The (10-10) surface of Na11N4H (P63mc) was studied in ML-r2SCAN, where its VBM depth below vacuum equals 2.16 eV.
Within ML-r2SCAN+rVV10, glassy Al₁₅Y₁₄.₆Hf₅.₁Si₄.₇O₅₄N₆.₇ (remark: a learned potential made the glass) is found to have a modulus of elasticity of 125 GPa.
The (101̄1) surface of BaAg₄Cd (P6̄m2, #187) was studied in ML-r2SCAN, where its workfunction equals 3.28 eV.
The (010) surface of MgZnS₂ (Cm, #8) (from the bulk band edges) was studied in ML-HSE06, where its VBM depth below vacuum equals 6.95 eV.
Ca₂AlTaO₆ (R3̄m, #166) was studied in ML-HSE06, where its formation energy from the elements equals -3.08 eV atom⁻¹.
The (100) surface of Ba2RhPd4Sb3 (P-4m2) was studied in an ML model of the study of adsorption in HSE06+D4 (starting from r2SCAN+rVV10's structures), where its adsorption energy E_ads of CO calculated using HSE06 with the D4 dispersion correction equals -1.88 eV.
Li₃NpPaBr₁₂ (C2/m, #12) was studied in ML-HSE06, where its estimated band gap equals 2.73 eV.
RaGaAtO6 (P312) was studied in ML-HSE06, where its clamped-ion dielectric permittivity ε(∞) equals 3.55.
amorphous Al₂O₃ with a crystalline W₃ZrC₄ metal gate was studied in ML-r2SCAN (remark: a learned potential made the glass), where its rigid work of separation equals 1.31 J/m2.
YFe2AlO6 (C2/c) (at 300 K) was studied in ML-r2SCAN, where its monoisotopic lattice thermal conductivity equals 6.1 W m-1 K-1.
The (102) surface of HgCd₄Te₅ (I4̄, #82) (from the bulk band edges) was studied in ML-HSE06, where its VBM depth below vacuum equals 5.66 eV.
Within ML-r2SCAN+rVV10, P63/mmc Os(0001) on P63/mcm Zr5Si3(10-10) (remark: this method failed a lab check) is found to have a W_sep of 5.18 J/m2.
ZrC(100)/TeO₂(101) was studied in ML-r2SCAN+rVV10 (remark: this method failed a lab check), where its W_sep equals 1.17 J/m2.
One oxygen and one germanium atom with their lattice sites swapped in Ca₅Ge₃O (I4/mcm, #140) (charge: 0) was studied in ML-r2SCAN, where its formation energy of a close antisite pair equals 2.55 eV.
Within ML-r2SCAN+rVV10 with HSE06 band edges, c-BN(110) with a Mg₃Nb₆O₁₁(011̄2) overlayer is found to have a VBO (Mg₃Nb₆O₁₁ relative to BN) of 2.28 eV.
NaLu2TaGe2O10 (P21/c) was studied in ML-r2SCAN, where its mh* equals 6.4 mₑ.
Mg3Ag2Si2 (Immm) was studied in ML-r2SCAN, where its estimated band gap equals 0.00 eV.
Ca₃Pd₄Ge₂ (C2/m, #12) was studied in ML-r2SCAN, where its estimated band gap equals 0.00 eV.
Within ML-HSE06, FrHf2(AsO4)3 (R-3c) is found to have a clamped-ion dielectric permittivity ε(∞) of 2.90.
The (0001) surface of Sc₃Rh₄ (R3̄, #148) was studied in ML-r2SCAN+rVV10, where its workfunction equals 3.70 eV.
Within ML-r2SCAN with HSE06 band edges, the V_O defect in K₂Ba₃Na₁₀HfO₁₇ (Cc, #9) (remark: further charges may be stable) is found to have a (0/-) level relative to the valence band maximum of 2.42 eV.
Zr₂ZnW₂O₁₁ (P4̄2m, #111) was studied in ML-r2SCAN, where its clamped-ion dielectric permittivity ε(∞) equals 4.89.
Li(100)/MoO₃(100) was studied in ML-r2SCAN+rVV10 (remark: this method failed a lab check), where its W_sep equals 3.83 J/m2.
Within ML-r2SCAN, the (112) surface of SrNiGa (P4/nmm) is found to have a workfunction of 2.92 eV.
Cu₂ZnSnS₄(001) with a Sr₄As₂O(101) overlayer was studied in ML-r2SCAN+rVV10 with HSE06 band edges, where its VBO (Sr₄As₂O relative to Cu₂ZnSnS₄) equals 0.31 eV.
Within ML-r2SCAN+rVV10, amorphous Hf44Sb8Te31Se17 (remark: a learned potential made the glass) is found to have a modulus of elasticity of 54 GPa.
Li₄Mg(FeO₃)₂ (Pnnm, #58) was studied in ML-r2SCAN (remark: without LO-TO splitting), where its ω_max(Γ) equals 684 cm-1.
Within ML-r2SCAN, quasi-harmonic to first order, CoTe₂ (cobalt ditelluride) (Pnnm, #58) is found to have a r2SCAN-calculated average linear thermal expansivity at room temperature of 12.7 ppm/K.
MgW₃(AsO₄)₆ (R3, #146) was studied in ML-HSE06, where its estimated band gap equals 2.16 eV.
Within ML-r2SCAN+rVV10, glassy indium-germanium-tellurium (16 at.% In, 10 at.% Ge and 74 at.% Te) (remark: a learned potential made the glass) is found to have a density of 5.68 g/cm3.
monolayer MoSi2N4 on TaC(100) was studied in ML-r2SCAN+rVV10, where its unrelaxed W_sep equals 0.48 J/m2.
Within ML-r2SCAN+rVV10, scolecite (CaAl₂Si₃O₁₀·3H₂O) is found to have an estimated band gap of 5.59 eV.